ML-r2SCAN gives La2Rh3Al9 (space group C2/c) an estimated band gap of 0.00 eV.
ML-r2SCAN+U predicts that CsBe2CrF8 (space group R-3) has a formation energy of -3.35 eV per atom.
ML-r2SCAN predicts that PtCoO2 on AlGaN2(000-1) has an interface energy of -2.34 J/m².
ML-HSE06 gives RbLuMgS3 (space group Cmcm) an estimated band gap of 3.92 eV.
ML-r2SCAN+rVV10 with HSE06 band edges predicts that a CdCN2 (01-12)/CuGaS2 (110) junction, coincidence cell 2 has a valence offset (film less substrate) of -0.94 eV.
ML-r2SCAN gives Ni2V3Mo (space group R-3m) an estimated band gap of 0.00 eV.
ML-r2SCAN gives an isolated Si solute atom in fcc Pt a heat of solution from its element of -1.40 eV.
ML-r2SCAN gives C solute in Al at 900 K a free energy of segregation to grain boundaries of -0.45 eV.
ML-r2SCAN+U gives Co3Mn3Ti2O16 (space group Cm) a mean electron effective mass of 15.0 electron masses.
ML-r2SCAN predicts that Na2Ta4O11 (space group C2/m) has an electronic permittivity by r2SCAN of 4.45.
ML-r2SCAN predicts that LaNi2SnAs (space group P4/nmm) has a plasma frequency of 3.97 eV.
ML-r2SCAN+rVV10 predicts that YGa2 (10-11) deposited on orthorhombic BaTiO3 (100) (remark: this method failed a lab check) has a work of separation of 1.62 J/m².
ML-r2SCAN+rVV10 gives amorphous In51Nb30Ge19 oxide (remark: a learned potential made the glass) a Young's modulus of 91 GPa.
ML-r2SCAN+rVV10 with HSE06 band edges gives the AlB2-type YSi2 (10-11)/cubic ZnS (110) interface (remark: this method failed a lab check) an electron barrier of 1.42 eV.
ML-r2SCAN+rVV10 with HSE06 band edges predicts that a promethium atom occupying a silver lattice site in Ag2MgSnSeS3 (space group Cm) (in the growth that favours it most) (remark: further charges may be stable) has a formation energy with Fermi level in mid gap of 2.24 eV.
ML-r2SCAN+rVV10 with HSE06 band edges predicts that a Ba4As2O (001)/CuAlS2 (101) junction, coincidence cell 2 has a valence offset (film less substrate) of 1.53 eV.
ML-r2SCAN predicts that Sc9Cu4Ni10Ge6Au6 (space group P-3) has a plasma frequency of 2.66 eV.
ML-HSE06 predicts that HgMg3Cl8 (space group P1) has an estimated band gap of 4.20 eV.
ML-r2SCAN gives crystalline SnN on a-HfSiO4 (remark: a learned potential made the glass) a unrelaxed work of separation of 0.64 J/m².
ML-r2SCAN gives amorphous gallium-selenium-sulfur (40 at.% Ga, 36 at.% Se and 24 at.% S) (remark: a learned potential made the glass) a static dielectric constant of 10.9.
ML-HSE06 + SOC predicts that a GaP/AlP0.9375As0.0625 heterostructure on a (001) GaAs substrate (remark: this method failed a lab check) has a hole barrier from the first layer into the second of 0.59 eV.
ML-HSE06 + SOC predicts that a Hg0.5Cd0.5S0.625Se0.375/CdSe0.125S0.875 heterostructure on a (001) InP substrate (remark: this method failed a lab check) has an electron barrier from the first layer into the second of 0.65 eV.
ML-r2SCAN gives a single Sr ↔ Ir site swap in Ba2SrIr3O9 (space group P3m1) (charge: 0) an energy to exchange two nearby atoms of 3.92 eV.
ML-r2SCAN predicts that the (111) surface of V2Mn2O7 (space group Fd-3m) has a work function of 5.63 eV.